These calculated values have been blurred a little, so none is exact.

Checked the approximate r2SCAN segregation energy per defect for the W Σ19(116) GB with interstitial B at site 1 and got -3.82 eV.
Note on the Sn–vacancy pair moving on the Si sublattice in SiC (F-43m, No. 216, 3C, singly negative, unpaired electrons: 1) (remark: The final single points moved r2SCAN's barrier by -0.13 eV, so it depends on the k-points, or on which electronic state a run finds; At the lowest form or the saddle a carrier is only weakly bound, and spreads over much of the supercell): migration barrier (in all three dimensions) with approximate r2SCAN is about 4.18 eV.
With approximate HSE06, the binding energy (positive if they attract) (between neutral defects) for B on Si's site next to P on Si's site in 3C-SiC (F-43m) is about 2.5 eV.
Approximate HSE06 + SOC | a GaAs/In0.4375Al0.3125Ga0.25As heterostructure, coherently strained to (001)-oriented GaAs | hole barrier from the first layer into the second | 0.20 eV
For a defect pair of a Se vacancy and the H interstitial in 2H-WSe2, we find the approximate HSE06 binding energy (positive if they attract) (between neutral defects) to be 2.15 eV.
